Output of a DFT surrogate for real and hypothetical materials

Crystal	Space group	Case	Functional	Result
(001) Na₂CaP₂O₇ surface	P1̄, #2	-	ML-r2SCAN meta-GGA	adsorption energy of H2O by r2SCAN -0.8 eV
(201̄) Zr₃PdGe₃ surface	C2/m, #12	-	an ML model of the study of adsorption in HSE06 (starting from r2SCAN's structures)	adsorption energy of O by HSE06 -1.5 eV
RbRh4Si4	I4/m	(100) surface	ML-RPBE	adsorption energy of C by RPBE 2.8 eV
GeGaSi	P4/nmm	(101) surface	ML-RPBE	adsorption energy of H by RPBE -0.4 eV
(011) Ni₂TiO₄ surface	Pnma, #62	-	ML-RPBE	adsorption energy of H by RPBE 0.0 eV
(131) ReAl₂ surface	Fddd, #70	-	an ML model of the study of adsorption in HSE06+D4 (starting from r2SCAN's structures)	adsorption energy of F by HSE06+D4 -1.6 eV
(0001) FeCo₃ surface	P6₃/mmc, #194	-	ML-r2SCAN meta-GGA	adsorption energy of H by r2SCAN -0.6 eV
(103) FeCu₃Zn₄ surface	P4/mmm, #123	-	an ML model of the study of adsorption in HSE06 (starting from r2SCAN's structures)	adsorption energy of OH by HSE06 -0.4 eV
(112̄0) ZnAlSbSe surface	R3m, #160	-	an ML model of the study of adsorption in HSE06+D4 (starting from r2SCAN's structures)	adsorption energy of O by HSE06+D4 -0.4 eV
(001) Ge₄Se₃O surface	P1̄, #2	-	an ML model of the study of adsorption in HSE06 (starting from r2SCAN's structures)	adsorption energy of H by HSE06 1.0 eV
(110) ZrWCr surface	Imma, #74	-	an ML model of the study of adsorption in HSE06+D4 (starting from r2SCAN's structures)	adsorption energy of H by HSE06+D4 -1.2 eV
(101̄) Ba₃Zn₂Ge₂ surface	C2/m, #12	-	ML-r2SCAN meta-GGA	adsorption energy of S by r2SCAN -2.6 eV